None of the values below was calculated or measured; each is a machine-learned estimate of what the named method would yield. Some random noise has been added.

[estimated hybrid DFT (HSE06)] The binding energy (neutral defects, > 0 is attractive) for As on Si's site next to O on Ge's site in zinc-blende SiGe (F-43m, an ordered alloy) is about 1.1 eV.
Question: For the Cl–P complex (Cl_C–P_C) in 4H-silicon carbide, what is the pair binding energy (neutral defects, energy released on pairing) in estimated hybrid DFT (HSE06)? Answer: 1.4 eV.
Turning to Ir(111) on VN(001) (rock salt type) with oxygen at 0.57 monolayer coverage trapped beneath the film (remark: not checked against measurements), the estimated DFT (r2SCAN) work of separation amounts to 0.67 J/m2.
The work of separation (relaxed, with the impurity staying on whichever surface gives the lower energy) that estimated DFT (r2SCAN) assigns to Ta(110) in contact with TiO2-terminated SrTiO3(001) (cubic perovskite type) across an interface containing boron impurities at 5.9e14 cm⁻² (remark: not checked against measurements) is 2.5 J/m2.
For a W atom occupying a Ti lattice site next to a Zn atom occupying a Ti lattice site in rutile titanium(IV) oxide (P42/mnm), the estimated hybrid DFT (HSE06) binding energy (positive if they attract) (between neutral defects) is about 1.7 eV.
The short answer is that the estimated r2SCAN+rVV10 impurity-modified work of separation for the Bi(0001)/MoSi2(101) (molybdenum disilicide type) boundary decorated with sulfur at 11.1 atoms per nm² (remark: this method has passed no lab check, and failed one on pairs that react) is 0.51 J/m2.
For the vacancy-centred SbAs3V cluster in diamond-cubic germanium, we find the estimated hybrid DFT (HSE06) full dissociation energy (cost of separating the cluster into a vacancy and individual dopants, all neutral) to be 6.3 eV.
